# Approximate values from a learned model for materials that may not exist (not calculations)

Compound; Symmetry; Theory; Zero point energy [meV/atom]
tetragonal Li₃CuS₂; I4₁/a; ML-r2SCAN; 47.5
Ag2GaS3; Cc; ML-r2SCAN; 33.1
monoclinic NaCu(SO₄)F; C2/c; ML-r2SCAN; 78
monoclinic SrLaAgTe₃; P2₁/m; ML-r2SCAN+rVV10; 17.5
monoclinic Mg₂CdHgSe₄; P2₁; ML-r2SCAN+rVV10; 28.3
rhombohedral BaPtF₆; R3̄; ML-r2SCAN; 51.3
monoclinic LaHgS₂; P2₁/c; ML-r2SCAN; 27.4
monoclinic Al₂CS; Pm; ML-r2SCAN+rVV10; 76
orthorhombic Hf₃B₄; Immm; ML-r2SCAN; 73.1
rhombohedral RuAlF₆; R3̄; ML-r2SCAN; 63.8
GaOBr; P4/nmm; ML-r2SCAN+rVV10; 50.1
rhombohedral BaCdCr₂O₈; R3̄; ML-r2SCAN+U; 70.0